Learned estimates of DFT results for real and hypothetical materials

[ML-r2SCAN] Ac(SeO₃)F [No. 11]: highest LO frequency of the IR-active modes = 883 cm⁻¹
[ML-r2SCAN] CuInHfSe3 [Cmcm]: highest LO frequency of the IR-active modes = 218 cm⁻¹
[ML-r2SCAN] Ag2MnGeS4 [Pc]: highest LO frequency of the IR-active modes = 393 cm⁻¹
[ML-r2SCAN and HSE06] BaMg3(CO3)4 [R32]: highest LO frequency of the IR-active modes = 1638 cm⁻¹
[ML-r2SCAN and r2SCAN+rVV10] RbRe2O4F7 [P2/c]: highest LO frequency of the IR-active modes = 1037 cm⁻¹
[ML-r2SCAN] LiBiZn₂O₄ [No. 129]: highest LO frequency of the IR-active modes = 654 cm⁻¹
[ML-r2SCAN+U and HSE06] Ba3U3Cr2WO17 [P63/mmc]: highest LO frequency of the IR-active modes = 821 cm⁻¹
[ML-r2SCAN] Ba₃Zn₆Si₄TeO₂₀ [No. 12]: highest LO frequency of the IR-active modes = 1085 cm⁻¹
[ML-r2SCAN] NdMgAl3O7 [Cmme]: highest LO frequency of the IR-active modes = 977 cm⁻¹
[ML-r2SCAN+rVV10 and r2SCAN] Cu2GaLuTe4 [I-42m]: highest LO frequency of the IR-active modes = 217 cm⁻¹
[ML-r2SCAN and r2SCAN+rVV10] Ti₂CuBSb₂O₉ [No. 148]: highest LO frequency of the IR-active modes = 1243 cm⁻¹
[ML-r2SCAN+U and HSE06] FeV(P₂Se₇)₂ [No. 1]: highest LO frequency of the IR-active modes = 507 cm⁻¹
[ML-r2SCAN and r2SCAN+rVV10] YPSeSO2 [P1]: highest LO frequency of the IR-active modes = 1031 cm⁻¹
[ML-r2SCAN] CaAl2GeO6 [P-1]: highest LO frequency of the IR-active modes = 912 cm⁻¹
[ML-r2SCAN and HSE06] La₄MnOS₆ [No. 186]: highest LO frequency of the IR-active modes = 408 cm⁻¹
[ML-PBEsol+U] BaRe₂MoO₁₁ [No. 2]: highest LO frequency of the IR-active modes = 1025 cm⁻¹
[ML-r2SCAN and r2SCAN+rVV10] C₁₀H₂₄CdBr₂N₄S₂ [No. 2]: highest LO frequency of the IR-active modes = 3379 cm⁻¹
[ML-r2SCAN] In6Ge4O17 [P2/c]: highest LO frequency of the IR-active modes = 853 cm⁻¹
[ML-r2SCAN] lead bismuth oxybromide [No. 63]: highest LO frequency of the IR-active modes = 529 cm⁻¹
[ML-r2SCAN] Ba3HfSe5 [C2/c]: highest LO frequency of the IR-active modes = 233 cm⁻¹
[ML-r2SCAN+U+rVV10 and HSE06] beryllium peroxide [No. 164]: highest LO frequency of the IR-active modes = 1156 cm⁻¹
[ML-r2SCAN] BaPtF6 [R-3]: highest LO frequency of the IR-active modes = 626 cm⁻¹
[ML-r2SCAN and r2SCAN+rVV10] ordered Rb₀.₅K₀.₅CaSb [No. 99]: highest LO frequency of the IR-active modes = 221 cm⁻¹
[ML-r2SCAN+U and HSE06] AlGdGeO₅ [No. 55]: highest LO frequency of the IR-active modes = 853 cm⁻¹